Values estimated by a neural network for real and hypothetical materials (not simulated directly).

With ML-HSE06 + SOC, we obtain for an In₀.₃₇₅Al₀.₄₃₇₅Ga₀.₁₈₇₅As₀.₃₁₂₅Sb₀.₆₈₇₅/In₀.₆₈₇₅Ga₀.₃₁₂₅As₀.₆₈₇₅P₀.₃₁₂₅ heterostructure, strained to InP (001) (remark: this method failed a lab check) a conduction band step from In₀.₃₇₅Al₀.₄₃₇₅Ga₀.₁₈₇₅As₀.₃₁₂₅Sb₀.₆₈₇₅ to In₀.₆₈₇₅Ga₀.₃₁₂₅As₀.₆₈₇₅P₀.₃₁₂₅ of -0.8 eV.
With ML-HSE06 + SOC, we obtain for an In₀.₁₂₅Al₀.₁₈₇₅Ga₀.₆₈₇₅As₀.₅₆₂₅P₀.₄₃₇₅/InP heterostructure, strained to GaAs (001) (remark: this method failed a lab check) a conduction band step from In₀.₁₂₅Al₀.₁₈₇₅Ga₀.₆₈₇₅As₀.₅₆₂₅P₀.₄₃₇₅ to InP of -0.4 eV.